Estimated by a model fitted to DFT

Q: What does ML-estimated r²SCAN+rVV10 give for the SiO₂ (111) (α-cristobalite type)/Os (0001) interface (remark: this method failed a lab check: a work of adhesion's change between two substrates)?
A: The reversible work per unit area to separate the interface into two free surfaces is 0.94 J/m².

Task: estimate the ML-estimated r²SCAN+rVV10 result for the In₂O₃ (110) (bixbyite type)/V (110) interface (remark: this method failed a lab check: a work of adhesion's change between two substrates).
Answer: reversible work per unit area to separate the interface into two free surfaces 4.13 J/m²

Task: estimate the ML-estimated r²SCAN+rVV10 result for hexagonal ZnS (10-10) with an ε-GaSe (0001) overlayer.
Answer: work per unit area to separate the interface into two free surfaces 0.26 J/m²

Task: estimate the ML-estimated r²SCAN+rVV10 result for the orthorhombic perovskite-structured NaTaO₃ (120)/Sr (111) interface (remark: this method failed a lab check: a work of adhesion's change between two substrates).
Answer: reversible work per unit area to separate the interface into two free surfaces 1.14 J/m²

Q: What does ML-estimated r²SCAN+rVV10 give for P213 CoSi(100) on C2/m Ni3Sn4(001)?
A: The work per unit area to separate the interface into two free surfaces is 2.42 J/m².

Task: estimate the ML-estimated r²SCAN+rVV10 result for B2 HoMg (100) with a hexagonal Ru (0001) overlayer.
Answer: work per unit area to separate the interface into two free surfaces 3.6 J/m²

Task: estimate the ML-estimated r²SCAN+rVV10 result for Fm-3m PaN(100) on I4/mmm Hf3Te2(001).
Answer: work per unit area to separate the interface into two free surfaces 1.25 J/m²

Q: What does ML-estimated r²SCAN+rVV10 give for pyroxene-type BiGaO₃ (100) with a C15 MgCu₂ (100) overlayer (remark: this method failed a lab check: work of separation)?
A: The work per unit area to separate the interface into two free surfaces is 1.84 J/m².

Task: estimate the ML-estimated r²SCAN+rVV10 result for cubic CdSe (100) with a trigonal MgCl₂ (0001) overlayer.
Answer: work per unit area to separate the interface into two free surfaces 0.19 J/m²

Q: What does ML-estimated r²SCAN+rVV10 give for tetragonal MoSi₂ (001) with an A15 Nb₃Au (100) overlayer?
A: The work per unit area to separate the interface into two free surfaces is 4.02 J/m².

Task: estimate the ML-estimated r²SCAN+rVV10 result for the orthorhombic perovskite-structured YAlO₃ (010)/Y (0001) interface (remark: this method failed a lab check: a work of adhesion's change between two substrates).
Answer: reversible work per unit area to separate the interface into two free surfaces 3.16 J/m²

Task: estimate the ML-estimated r²SCAN+rVV10 result for cubic ScPdSb (110) with a rhombohedral CuInO₂ (01-12) overlayer.
Answer: work per unit area to separate the interface into two free surfaces 2.02 J/m²

Q: What does ML-estimated r²SCAN+rVV10 give for R-3m Bi3Se4(0001) on I4/mcm Ta2Ni(101)?
A: The work per unit area to separate the interface into two free surfaces is 3.24 J/m².

Q: What does ML-estimated r²SCAN+rVV10 give for Pm-3m NbO(100) on I4/mmm TiAl3(001)?
A: The work per unit area to separate the interface into two free surfaces is 3.7 J/m².

Task: estimate the ML-estimated r²SCAN+rVV10 result for trigonal AgScSe₂ (10-10) with a rhombohedral As (0001) overlayer (remark: this method failed a lab check: work of separation).
Answer: work per unit area to separate the interface into two free surfaces 0.46 J/m²

Task: estimate the ML-estimated r²SCAN+rVV10 result for Pm-3m RuAl(111) on P6/mmm ScB2(0001).
Answer: work per unit area to separate the interface into two free surfaces 5.43 J/m²

Q: What does ML-estimated r²SCAN+rVV10 give for the δ-MoN-structured MoN (10−11)/Ag (001) interface (remark: this method has passed no lab check, and failed one on pairs that react)?
A: The reversible work per unit area to separate the interface into two free surfaces is 2.08 J/m².

Q: What does ML-estimated r²SCAN+rVV10 give for L12 HfIr₃ (111) with a CsCl-type LiTl (110) overlayer?
A: The work per unit area to separate the interface into two free surfaces is 2.77 J/m².

Task: estimate the ML-estimated r²SCAN+rVV10 result for MAX-phase V₂GaC (0001) with a hexagonal TaS₂ (0001) overlayer.
Answer: work per unit area to separate the interface into two free surfaces 3.24 J/m²

Q: What does ML-estimated r²SCAN+rVV10 give for tetragonal ZrSiSe (001) with a monoclinic Ir₄Si₅ (001) overlayer?
A: The work per unit area to separate the interface into two free surfaces is 0.83 J/m².

Q: What does ML-estimated r²SCAN+rVV10 give for cubic GaAs (110) with a cubic ScPt₃ (111) overlayer (remark: this method failed a lab check: work of separation)?
A: The work per unit area to separate the interface into two free surfaces is 2.13 J/m².

Q: What does ML-estimated r²SCAN+rVV10 give for tetragonal KN₃ (100) with a NiAs-type RhTe (10-11) overlayer (remark: this method failed a lab check: work of separation)?
A: The work per unit area to separate the interface into two free surfaces is 0.31 J/m².

Task: estimate the ML-estimated r²SCAN+rVV10 result for the Al₂O₃ (0001) (corundum type)/Pd (111) interface (remark: this method failed a lab check: a work of adhesion's change between two substrates).
Answer: reversible work per unit area to separate the interface into two free surfaces 1.33 J/m²

Q: What does ML-estimated r²SCAN+rVV10 give for P213 FeSi(110) on F-43m YNiSb(110)?
A: The work per unit area to separate the interface into two free surfaces is 3.05 J/m².